Q: What does ML-HSE06 hybrid DFT give for trigonal Sr7ZnTa32O88 [P312]?
A: The ε_∞ is 3.9.